Estimated by a model fitted to DFT

1. Ru₇B₃(0001) (P6₃mc) grown on CaAgAs(0001) (P6̄2m): ML-estimated r2SCAN+rVV10 (remark: this method failed a lab check: work of separation) work of separation 2.39 J/m²
2. distrontium germanide (100) (Pnma) grown on tantalum borate (110) (I4₁/amd): ML-estimated r2SCAN+rVV10 work of separation 0.96 J/m²
3. thorium(111) (Fm3̄m) grown on ZrNi₃(0001) (P6₃/mmc): ML-estimated r2SCAN+rVV10 work of separation 3.33 J/m²
4. boron arsenate (100) (I4̄) grown on germanium dioxide (101) (P4₂/mnm): ML-estimated r2SCAN+rVV10 work of separation 0.43 J/m²
5. barium hexafluorotitanate (101̄0) (R3̄m) grown on KPrO₂(101̄4) (R3̄m): ML-estimated r2SCAN+rVV10 work of separation 0.62 J/m²
6. tungsten(111) (Im3̄m) grown on Si₃Ge(110) (P4̄m2) [diamond structure (100)]: ML-estimated r2SCAN+rVV10 (remark: this method failed a lab check: work of separation) work of separation 4.3 J/m²
7. trinickel phosphide (110) (I4̄) grown on potassium bromide (100) (Fm3̄m): ML-estimated r2SCAN+rVV10 (remark: this method failed a lab check: work of separation) work of separation 0.43 J/m²
8. beryllium selenide (110) (F4̄3m) grown on bismuth silicon oxide (110) (I23): ML-estimated r2SCAN+rVV10 work of separation 1.2 J/m²
9. SmSF(001) (P4/nmm) grown on magnesium bromide (0001) (P3̄m1): ML-estimated r2SCAN+rVV10 work of separation 0.18 J/m²
10. Y₅Ge₃(0001) (P6₃/mcm) grown on osmium(0001) (P6₃/mmc): ML-estimated r2SCAN+rVV10 work of separation 3.32 J/m²
11. cobalt(101̄1) (P6₃/mmc) grown on silica(011̄1) (P3₂21): ML-estimated r2SCAN+rVV10 (remark: this method failed a lab check: work of separation) work of separation 1.79 J/m²
12. TmIn₃(100) (Pm3̄m) grown on Ga₃PO₇(112̄0) (R3m): ML-estimated r2SCAN+rVV10 (remark: this method failed a lab check: work of separation) work of separation 2.75 J/m²
13. dititanium carbide (100) (Fd3̄m) grown on LaMg₃(100) (Fm3̄m): ML-estimated r2SCAN+rVV10 work of separation 1.83 J/m²
14. hafnium dodecaboride (111) (Fm3̄m) grown on molybdenum diselenide (0001) (P6₃/mmc): ML-estimated r2SCAN+rVV10 (remark: this method failed a lab check: work of separation) work of separation 0.58 J/m²
15. Ir₂Si(001) (Pnma) grown on CoPt(001) (P4/mmm): ML-estimated r2SCAN+rVV10 work of separation 4.24 J/m²
16. niobium nitride (101̄0) (P6̄m2) grown on pentaniobium trisilicide (100) (I4/mcm): ML-estimated r2SCAN+rVV10 work of separation 2.82 J/m²